{"compound": "orthorhombic Th3P4 (trithorium tetraphosphide)", "space_group": "Pnma", "system": "(102) surface", "method": "ML-r²SCAN", "surface formation energy [J/m^2]": 1.1}
{"compound": "BaSiF6(11-20) (R-3m)/LaOCl(001) (P4/nmm) interface", "method": "ML-r2SCAN+rVV10 with HSE06 band edges", "VBO (film − the substrate) [eV]": -2.8}
{"compound": "Sc2Zr5Al13", "space_group": "P4/mmm", "method": "ML-r²SCAN", "compression modulus [GPa]": 103}
{"compound": "tetragonal ZnGa2SnP4", "space_group": "I-42m", "method": "ML-r2SCAN+rVV10", "average lattice thermal conductivity κ_L at 300 K without isotope scattering (Boltzmann transport equation, r2SCAN) [W/m·K]": 58}
{"compound": "monoclinic C8H4N8", "space_group": "P2_1", "method": "ML-r2SCAN+rVV10", "remark": "without LO-TO splitting", "highest-frequency Γ mode without LO–TO splitting [cm-1]": 3365}
{"compound": "rhombohedral Li4ZnU3N8", "space_group": "R-3m", "method": "ML-r²SCAN", "electron effective mass [m_e]": 5}
{"compound": "orthorhombic ScBi2(100)", "space_group": "Pnnm", "method": "ML-r2SCAN+rVV10", "electron work function [eV]": 4.3}
{"compound": "orthorhombic Sr2Sn", "space_group": "Pnma", "system": "Na dopant on a Sr site (Na_Sr)", "method": "ML-HSE06", "remark": "further charges may be stable", "E(0/-) - E_VBM [eV]": 0.0}
{"compound": "RhMg", "space_group": "P6/mmm", "system": "(10-10) surface", "method": "ML-r²SCAN", "surface formation energy [J/m^2]": 1.5}
{"compound": "amorphous zinc-germanium-tellurium (22 at.% Zn, 55 at.% Ge and 23 at.% Te)", "method": "ML-r2SCAN+rVV10", "remark": "a learned potential made the glass", "formation energy relative to the pure elements [eV/atom]": 0.0}
{"compound": "β-(Al0.25Ga0.75)2O3/β-(Al0.625Ga0.375)2O3 heterostructure, (010) orientation, at the in-plane lattice constant of β-Al1.5Ga0.5O3", "method": "an ML model of a dielectric-dependent hybrid + spin-orbit coupling", "remark": "this method failed a lab check", "VBO (first layer − the second layer) [eV]": 0.2}
{"compound": "amorphous SiO2/HfO2 with an oxide layer of 50% Ga and 50% Tl", "method": "ML-r²SCAN", "remark": "a learned potential made the glass; this method failed a lab check; the HfO2 is largely crystalline", "threshold-voltage change (ΔV_TH) [V]": -0.75}
{"compound": "triclinic NiAu2F6", "space_group": "P-1", "method": "ML-r2SCAN+rVV10", "electron effective mass [m_e]": 3}
{"compound": "tetragonal Ti17Zn14In9", "space_group": "P4/m", "method": "ML-r²SCAN", "ΔH_f [eV/atom]": -0.2}
{"compound": "In0.3125Al0.6875As0.5P0.5/SiGe (Ge content 68.75%) heterostructure, (001) orientation, at the in-plane lattice constant of GaAs", "method": "ML-HSE06 + spin-orbit coupling", "remark": "this method failed a lab check", "VBO (first layer − the second layer) [eV]": -0.9}
{"compound": "glassy Al–Nb–O (35.1 at.% Al, 3.5 at.% Nb and 61.4 at.% O)", "method": "ML-r2SCAN+rVV10", "remark": "a learned potential made the glass", "formation energy relative to the pure elements [eV/atom]": -3.2}